Machine-learning estimates (not simulated directly):

triclinic C12H8CdN8S2 in P-1, No. 2, neutral vacant H site, H-rich; ML-r2SCAN+rVV10; formation energy: 2.0 eV
Ba2SrSn2Sb4 in C2/m, neutral Sb vacancy, Sb-rich; ML-r2SCAN+rVV10; formation energy: 0.8 eV
monoclinic FeO12Si5 in P2, No. 3, neutral vacant O site, O-rich; ML-r²SCAN; formation energy: 1.7 eV
HfWO4 in Cmmm, neutral O vacancy, O-rich; ML-r²SCAN; formation energy: 6.1 eV
tetragonal H2STa4Zr in P4/nmm, No. 129, neutral vacant H site, H-rich; ML-r²SCAN; formation energy: 1.5 eV
cubic AlAs4Ga3 in P-43m, No. 215, neutral vacant Al site, Al-rich; ML-r²SCAN; formation energy: 4.3 eV
cubic RuTlV6 in Pm-3, No. 200, neutral vacant Tl site, Tl-rich; ML-r²SCAN; formation energy: 2.8 eV
Y2CdSe4 in Fd-3m, neutral Se vacancy, Se-rich; ML-r2SCAN+rVV10; formation energy: 3.4 eV
Ti7GeC4O3 in Cc, neutral O vacancy, O-rich; ML-r²SCAN; formation energy: 5.0 eV
rhombohedral Ir3O13Pb4Pt in R3m, No. 160, neutral vacant O site, O-rich; ML-r²SCAN; formation energy: 0.4 eV
cubic FeIr3 in Pm-3m, No. 221, neutral vacant Fe site, Fe-rich; ML-r²SCAN; formation energy: 2.4 eV
rhombohedral Al31NaO48 in R3, No. 146, neutral vacant O site, O-rich; ML-r²SCAN; formation energy: 1.3 eV